Predictions of a model fitted to DFT for known or invented materials:

melt-quenched amorphous AlSiTaOx (Al:Si:Ta = 58:37:5); ML-r²SCAN (remark: a learned potential made the glass); per-atom formation energy -3.01 eV/atom
hexagonal Zr2N2Se (P63/mmc), iron-for-zirconium substitution; ML-r2SCAN with HSE06 band edges (remark: further charges may be stable); acceptor level (1−/0) above Ev 0.27 eV
GaSb/Al0.875Ga0.125As0.0625Sb0.9375 heterostructure, (001) orientation, at the in-plane lattice constant of In0.75Al0.25As; ML-HSE06 with spin–orbit coupling (remark: this method failed a lab check); band offset VBM(GaSb) − VBM(Al0.875Ga0.125As0.0625Sb0.9375) 0.44 eV
cubic Cu (copper) (Fm-3m), dilute Ru impurity; ML-r²SCAN; ΔH_sol (elemental solute reference) 1.06 eV